1. Sr6Ga2O (space group P2_1/c), (010) slab: ML-DFT-r2SCAN WF 2.40 eV
2. WFeMo metallic glass (atomic ratio W:Fe:Mo = 65:21:14): ML-DFT-r2SCAN (remark: a learned potential made the glass; the modulus is about 15% above a fully relaxed glass's) Young's modulus E 201 GPa
3. Si(CN2)2 (space group P-4n2), point defect P(C): an ML model of the study of a defect (r2SCAN, against HSE06's band edges) (remark: further charges may be stable) defect formation energy at mid-gap under the most favorable growth conditions 2.81 eV
4. SrCuV2O7 (space group Pnma): ML-r2SCAN+U ΔEf -2.40 eV atom⁻¹
5. Y2Ag2Pd3Au5 (space group P4/mmm): ML-DFT-r2SCAN Drude plasma energy ħΩ_p 4.53 eV
6. a-Si–Al–Y–O–N (29.6 at.% Si, 7.3 at.% Al, 3.6 at.% Y, 27.4 at.% O and 32.1 at.% N): ML-r2SCAN+rVV10 (remark: a learned potential made the glass) mass density (ρ) 3.14 g/cm3
7. CoY metallic glass (atomic ratio Co:Y = 92:8): ML-DFT-r2SCAN (remark: a learned potential made the glass) mass density (ρ) 8.26 g/cm3
8. BaAlCu2Hg (space group F-43m): ML-DFT-PBEsol bulk modulus B0 61 GPa
9. K3P(10-10)/Ge(110) heterojunction, fit 3: ML-r2SCAN+rVV10 with HSE06 band edges VBO (K3P relative to Ge) -0.53 eV
10. BiCuPdSe2 (space group Cmc21), (150) surface: ML-DFT-r2SCAN WF 4.85 eV
11. GaBr (space group Cmcm): ML-r2SCAN and r2SCAN+rVV10 electronic dielectric constant 7.62
12. Fe4Mo3 (space group Cm): ML-r2SCAN+rVV10, quasi-harmonic to first order r2SCAN-calculated average linear thermal expansivity at T = 300 K 7.8 ×10⁻⁶ K⁻¹
13. HfGa4Si3H8O18 (space group R-3m): ML-r2SCAN+rVV10 hole effective mass mp* 3.9 m_e
14. amorphous Ta53Hf47 oxynitride with 41% N: ML-DFT-r2SCAN (remark: a learned potential made the glass) static relative permittivity 24.6
15. SrBa(CO3)2 (space group Pmc2_1), point defect V(O): ML-r2SCAN with HSE06 band edges (remark: further charges may be stable) transition level ε(+/0) measured from the VBM 2.60 eV
16. NaPrTe2 (space group Fd-3m), N on Te's site: ML-r2SCAN+rVV10 with HSE06 band edges (remark: further charges may be stable; 4f levels left out) transition level ε(0/−) measured from the VBM 0.10 eV
17. (Li,Gd)Ox-inserted amorphous SiO2/HfO2 (inserted cations: 75% Li, 25% Gd): ML-DFT-r2SCAN (remark: a learned potential made the glass; this method failed a lab check; the HfO2 is largely crystalline) threshold-voltage change (ΔVTH) -0.772 V
18. GaSe(0001) (P6_3/mmc)/tetragonal GeO2(110) heterojunction: ML-r2SCAN+rVV10 with HSE06 band edges VBO (GaSe relative to GeO2) 3.63 eV
19. 1L SnS/Al(110): ML-r2SCAN+rVV10 unrelaxed separation energy per unit area 0.94 J/m²
20. Mn2FeGe3 (space group Cmmm), (111) slab: ML-DFT-r2SCAN WF 4.54 eV
21. Ga5Cu2Pt2 (space group P1): ML-DFT-r2SCAN estimated bandgap 0.00 eV
22. MgPtPdSn (space group F-43m): ML-DFT-r2SCAN Drude plasma energy ħΩ_p 7.38 eV
23. amorphous Si60Al18P16Mg6 oxide: ML-r2SCAN+rVV10 (remark: a learned potential made the glass) formation energy per atom -2.90 eV atom⁻¹
24. Nb10Ga3Co4Si7 (space group R3): ML-DFT-r2SCAN bulk modulus B0 195 GPa